ML estimates for possibly hypothetical materials (not calculations):

crystal; symmetry; theory; result
Hf₂N₂Te; P3̄m1; ML-r2SCAN shifted to the HSE06 gap; refractive index at 589 nm (across c) 3.3
Ni2MgV2O8; Cmce; ML-r2SCAN+U; minimum lattice thermal conductivity 1.7 W/(m K)
ZrTi₂Mo; P4/mmm; ML-r2SCAN meta-GGA; interband ε2 (3 eV) 19
RbMnCrO₄; P6₃; ML-r2SCAN+U; log moment slope with log volume 0.1
Pb₂MnMoO₆; P1; ML-r2SCAN+U shifted to the HSE06 gap; birefringence at long wavelengths 0.18
KRb₃Br₂O; R3m; ML-r2SCAN+rVV10; mean phonon frequency 105 cm-1
Gd₅La₃O₁₂; I2₁2₁2₁; ML-r2SCAN meta-GGA; hole density of states mass 6 m_e
Ti₃PdRh₂Au₃; I4mm; ML-r2SCAN meta-GGA; lowest plasma frequency 2.1 eV